In0.0625Al0.125Ga0.8125As/Ga0.4375Al0.5625As interface, pseudomorphic on In0.25Al0.75As(001)
functional: ML-HSE06 + spin-orbit coupling
remark: this method failed a lab check
CBM of Al0.5625Ga0.4375As relative to In0.0625Al0.125Ga0.8125As: 0.4 eV

Tl4Pd5 (space group Im-3m)
functional: ML-r²SCAN
bulk modulus: 100 GPa